Wherever a method is named below, the value is a machine-learned estimate of what it would give, not a calculation or measurement. Some random noise has been added.

With the estimated HSE functional, the E_bind (neutral defects, positive means attraction) for the nickel–nickel complex (Ni_i–Ni_i) in h-boron nitride works out to 2.8 eV.
When interstitial Cu next to interstitial O in alpha-SnO (P4/nmm) is treated with estimated HSE, the binding energy (positive if they attract) (between neutral defects) is about -0.2 eV.
Question: For the complex formed when an extra tantalum atom between lattice sites joins a vacancy whose nearest neighbours include three Ge in diamond cubic silicon (#227) (remark: all defects neutral), what is the incremental interstitial binding energy in estimated HSE? Answer: about 3.2 eV.
At the estimated r²SCAN level, the work of separation for the Mo(110)/TaN-ended Ta2N(10-11) interface after the addition of sulfur at a dose of 1.1e15 cm^-2 (remark: not checked against measurements) is 1.3 J/m^2.
Based on estimated r2SCAN+rVV10, the work of separation after relaxation for a layer of NiAl(110) on a substrate of B-ended ZrB2(0001) with 0.44 ML of zirconium sandwiched between them (remark: this method has passed no lab check, and failed one on pairs that react) is estimated at about 4.0 J/m^2.
For a system consisting of the AsAlV cluster in Ge, the estimated HSE total binding energy (neutral cluster relative to all its separate neutral parts, positive if bound) is 2.21 eV.
What does estimated HSE give for the binding energy (positive if they attract) (between neutral defects) of a pair made of vanadium at an interstitial site and an Au-for-In substitution in CuAu-I ordered As₂GaIn (an ordered alloy)? about 1.9 eV.
Q: What is the estimated HSE Eb for neutral defects (isolated defects minus complex) for Ga on Si's site next to interstitial N in zinc-blende SiGe (F-43m, an ordered alloy)? A: 0.9 eV.
Density functional theory with estimated r²SCAN puts the dopant segregation energy (best interface site relative to the semiconductor interior, negative if the interface is preferred) for a substitutional indium atom at the junction of NbB2 and Si(110) (remark: an idealized interface) at about -1.96 eV.
